Neural-network predictions for real and hypothetical materials (not first-principles results):

When NaSrAs₃O₉ (P1̄) is calculated with ML-r2SCAN meta-GGA, the electron band mass is 0.5 m_e.
When Ba3SrMg2Te2O12 (P-1) is calculated with ML-r2SCAN meta-GGA, the electron band mass is 0.4 m_e.
We ran ML-r2SCAN meta-GGA on Hf₇Mn₂Po₇O₃₂ (Pnma) and found that its electron band mass is 5 m_e.
We ran ML-r2SCAN meta-GGA on Sr₃Ta₂NbN₃O₆ (P4mm) and found that its electron band mass is 0.4 m_e.
When Sr5Mn5As2P2S4 (Cm) is calculated with ML-r2SCAN+rVV10, the electron band mass is 1.3 m_e.
We ran ML-r2SCAN+rVV10 on TiSn₂S₆ (P1) and found that its electron band mass is 1.0 m_e.
When Bi₄SnSe₇ (P3̄m1) is calculated with ML-r2SCAN+rVV10, the electron band mass is 0.22 m_e.
We ran ML-HSE06 with spin-orbit coupling where it matters on Ca₆Cd₂WO₁₁ (C2) and found that its electron band mass is 0.9 m_e.
We ran ML-r2SCAN meta-GGA on Sc3InO6 (Cmc21) and found that its electron band mass is 0.7 m_e.
When Bi₄Ta₂O₁₁ (P1̄) is calculated with ML-r2SCAN+rVV10, the electron band mass is 2.2 m_e.
When RbSeH (Cmc2₁) is calculated with ML-r2SCAN+rVV10, the electron band mass is 0.4 m_e.
When Rb₂NaRh₃F₁₂ (P1̄) is calculated with ML-r2SCAN meta-GGA, the electron band mass is 7 m_e.
We ran ML-r2SCAN+rVV10 on NaNbCdCl₈ (C2) and found that its electron band mass is 4 m_e.
We ran ML-r2SCAN+rVV10 on Ca₂AgSbSe₄ (P2/m) and found that its electron band mass is 0.24 m_e.
We ran ML-r2SCAN+rVV10 on CsTl₂YI₆ (R3) and found that its electron band mass is 2.4 m_e.
We ran ML-r2SCAN meta-GGA on CaFe4O7 (Pmn21) and found that its electron band mass is 20 m_e.
We ran ML-r2SCAN meta-GGA on La₄Hf₂SO₁₄ (P4₂/nmc) and found that its electron band mass is 2.1 m_e.
We ran ML-r2SCAN+rVV10 on LaPaSe₄ (R3̄m) and found that its electron band mass is 4 m_e.
We ran ML-r2SCAN+rVV10 on C₁₄H₆La₂K₂O₁₈ (P1̄) and found that its electron band mass is 9 m_e.
When Mg2ScNbN4 (P2/m) is calculated with ML-r2SCAN meta-GGA, the electron band mass is 0.4 m_e.
We ran ML-r2SCAN+U on Zr4O(PO4)2 (P21/c) and found that its electron band mass is 3 m_e.
When K2CeI2Cl4 (C2/m) is calculated with ML-r2SCAN+rVV10, the electron band mass is 48 m_e.
We ran ML-r2SCAN meta-GGA on RbMgAlS3 (Cmcm) and found that its electron band mass is 0.4 m_e.
When ordered CsI₀.₃₇₅Cl₀.₆₂₅ (R3̄m) is calculated with ML-r2SCAN+rVV10, the electron band mass is 0.4 m_e.
When Fr3WF8 (P-6m2) is calculated with ML-r2SCAN+U, the electron band mass is 9 m_e.
We ran ML-r2SCAN meta-GGA on PmAl₃(BO₃)₄ (P1) and found that its electron band mass is 3 m_e.
We ran ML-r2SCAN meta-GGA on Ca₄Mg₃Mn₂P₆ (P1̄) and found that its electron band mass is 1.0 m_e.
We ran ML-r2SCAN+rVV10 on Zr2Ge7Bi4H4S13 (P-1) and found that its electron band mass is 0.5 m_e.
When SbBr₄F (I4̄) is calculated with ML-HSE06 with spin-orbit coupling where it matters, over all directions, the electron band mass is 0.6 m_e.
When Ag₂Ga₂TeS₃ (C2) is calculated with ML-r2SCAN+rVV10, the electron band mass is 0.16 m_e.
When MnNpO(AsO₄) (C2/c) is calculated with ML-r2SCAN+U, the electron band mass is 4 m_e.
We ran ML-r2SCAN, without spin-orbit coupling, over all directions on SrCaGe6Se4S4 (P21/c) and found that its electron band mass is 0.5 m_e.